Estimates, from a fitted model

Columns: ML-estimated compression modulus [GPa]; ML-estimated mean atomic volume [Å³]; ML-estimated hardness [gigapascals]; ML-estimated thermal conductivity [W/(m K)]
Yb2Te3: 48.1 31.7 1.69 1.16
B2Se1.8S1.2: 14.8 21.9 3.42 7.8
Mn5Ni6 (Cmmm): 128 12.40 3.53 60
VFe4P12: 156 13.24 11.8 10.0
N3Se4O12F: 21.1 14.49 1.71 1.32
B5Cu3Ni9: 212 9.31 10.3 35.6
Mg2CdNaF7: 73 12.12 2.75 2.32
SbPSe: 30.0 25.4 1.94 1.89